Surrogate-model predictions

Q: What does estimated r2SCAN+rVV10 give for an I4/mcm W5Si3 (101)/P63/mmc Zr (0001) junction?
A: The work of separation per unit area is 4.35 J m⁻².

Q: What does estimated r2SCAN+rVV10 give for P63/mmc Hf3Al3C5(0001) on Fddd TiSi2(001)?
A: The work of separation per unit area is 3.03 J m⁻².

Task: estimate the estimated r2SCAN+rVV10 result for the VB (111)/Zn (0001) interface (remark: this method has passed no lab check, and failed one on pairs that react).
Answer: interface separation energy 2.5 J m⁻²

Q: What does estimated r2SCAN+rVV10 give for a Cmcm Nb2B3 (111)/Pm-3m FeRh (110) junction?
A: The work of separation per unit area is 3.84 J m⁻².

Q: What does estimated r2SCAN+rVV10 give for a Pm-3m SrTl (100)/P6/mmm YSi2 (10-10) junction?
A: The work of separation per unit area is 1.73 J m⁻².

Q: What does estimated r2SCAN+rVV10 give for a P-6m2 TaN (10-10)/Immm RbO (001) junction (remark: this method failed a lab check: work of separation)?
A: The work of separation per unit area is 0.55 J m⁻².

Q: What does estimated r2SCAN+rVV10 give for an Immm V3B4 (001)/P42/mnm IrO2 (110) junction?
A: The work of separation per unit area is 4.46 J m⁻².

Task: estimate the estimated r2SCAN+rVV10 result for Pm-3m BaZrO3(110) on P4/nmm NdOCl(001).
Answer: work of separation per unit area 0.87 J m⁻²